Rough figures, taken from calculations and perturbed at random.

The approximate HSE06 number for the binding energy (Fermi energy at the valence band edge, positive if bound) of a tin-on-gallium substitution neighboring a carbon-on-nitrogen substitution (Sn_{Ga}–C_{N}) in GaN (remark: the host may rearrange around C_N(+3)) is -0.53 eV.
Approximate r²SCAN predicts the binding energy (H_{i}^1- + H_{i}^1+ ⇌ (H_{i}–H_{i})^0, positive if bound) for an interstitial hydrogen atom neighboring an interstitial hydrogen atom (H_{i}–H_{i}) in baddeleyite (ZrO2) to be 1.3 eV.
Evaluating the binding energy (F_{O}^1+ + V_{Y}^0 ⇌ (F_{O}–V_{Y})^1+, positive if bound) for an yttrium monovacancy neighboring a fluorine-on-oxygen substitution (V_{Y}–F_{O}) in bixbyite Y2O3 (remark: the host may rearrange around F_O–v_Y(+1)) with approximate HSE06 gives 0.92 eV.
Based on approximate HSE06, the binding energy (Ca_{Al}^1- + Zn_{Al}^0 ⇌ (Ca_{Al}–Zn_{Al})^1-, positive if bound) for a zinc-on-aluminum substitution neighboring a calcium-on-aluminum substitution (Zn_{Al}–Ca_{Al}) in sapphire (Al2O3) is estimated at 0.73 eV.
We report the approximate r²SCAN binding energy (Sn_{Hf}^2- + Sr_{Hf}^2- ⇌ (Sn_{Hf}–Sr_{Hf})^4-, positive if bound) for a strontium-on-hafnium substitution neighboring a tin-on-hafnium substitution (Sr_{Hf}–Sn_{Hf}) in baddeleyite-type HfO2 (remark: some electrons of Sn_Hf–Sr_Hf(-4) may be the host's own) as about -0.5 eV.
The approximate PBE0 functional places the binding energy (Cl_{O}^0 + Sc_{Zr}^1- ⇌ (Cl_{O}–Sc_{Zr})^1-, positive if bound) for a scandium-on-zirconium substitution neighboring a chlorine-on-oxygen substitution (Sc_{Zr}–Cl_{O}) in monoclinic ZrO2 at about 0.41 eV.
Based on approximate HSE06, the binding energy (C_{O}^0 + Ti_{Ga}^1+ ⇌ (C_{O}–Ti_{Ga})^1+, positive if bound) for C on O's site next to Ti on Ga's site in beta-Ga2O3 (C2/m) is estimated at -0.04 eV.
Method: approximate HSE06; property: binding energy (Fermi energy at mid-gap, positive if bound); structure: an interstitial hydrogen atom neighboring a sulfur-on-oxygen substitution (H_{i}–S_{O}) in monoclinic HfO2 (remark: a level of S_O–H_i may be missing); value: about 0.68 eV.
When a fluorine-on-oxygen substitution neighboring a fluorine-on-oxygen substitution (F_{O}–F_{O}) in alpha-quartz GeO2 is treated with approximate PBE0, the binding energy (F_{O}^1- + F_{O}^1- ⇌ (F_{O}–F_{O})^2-, positive if bound) is about -0.59 eV.
With exchange and correlation described by approximate r²SCAN, the binding energy (N_{O}^1- + Si_{In}^1+ ⇌ (N_{O}–Si_{In})^0, positive if bound) for N on O's site next to Si on In's site in bixbyite In2O3 (Ia-3) is about 0.97 eV.
The predicted binding energy (Al_{Hf}^1- + H_{i}^1- ⇌ (Al_{Hf}–H_{i})^2-, positive if bound) for an interstitial hydrogen atom neighboring an aluminum-on-hafnium substitution (H_{i}–Al_{Hf}) in ferroelectric orthorhombic HfO2, using approximate r²SCAN, is 0.09 eV.
The approximate r²SCAN prediction for the binding energy (P_{Si}^1+ + P_{Si}^1+ ⇌ (P_{Si}–P_{Si})^2+, positive if bound) of a phosphorus-on-silicon substitution neighboring a phosphorus-on-silicon substitution (P_{Si}–P_{Si}) in 4H-SiC (P6_3mc) is -0.87 eV.
At the approximate PBE0 level, the binding energy (F_{O}^1+ + Ti_{Mg}^0 ⇌ (F_{O}–Ti_{Mg})^1+, positive if bound) for a titanium-on-magnesium substitution neighboring a fluorine-on-oxygen substitution (Ti_{Mg}–F_{O}) in MgO is about 0.00 eV.
Approximate HSE06 predicts the binding energy (Fermi energy at the valence band edge, positive if bound) for a phosphorus-on-germanium substitution neighboring a phosphorus-on-germanium substitution (P_{Ge}–P_{Ge}) in zinc blende Si0.5Ge0.5 (alloy with ordered site occupancy) (remark: P_Ge–P_Ge can rearrange into a lower defect) to be -0.21 eV.
With exchange and correlation described by approximate HSE06, the binding energy (Fermi energy at the conduction band edge, positive if bound) for As on Ge's site next to S on Ge's site in diamond-cubic Ge (Fd-3m) is about 0.70 eV.
For Hf on Si's site next to interstitial Cu in α-quartz SiO2 (P3221) (remark: the host may rearrange around Hf_Si–Cu_i(-1); the host may rearrange around Cu_i(-1)), approximate r²SCAN gives the binding energy (Hf_{Si}^0 + Cu_{i}^1- ⇌ (Hf_{Si}–Cu_{i})^1-, positive if bound) as 0.68 eV.
When a boron-on-carbon substitution neighboring a boron-on-carbon substitution (B_{C}–B_{C}) in 3C-SiC is treated with approximate r²SCAN, the binding energy (B_{C}^1- + B_{C}^1- ⇌ (B_{C}–B_{C})^2-, positive if bound) is about -0.39 eV.
Result for a silicon-on-carbon antisite neighboring a silicon-on-carbon antisite (Si_{C}–Si_{C}) in 4H-SiC (P6_3mc), approximate r²SCAN level, binding energy (Si_{C}^1+ + Si_{C}^1+ ⇌ (Si_{C}–Si_{C})^2+, positive if bound): 1.50 eV.
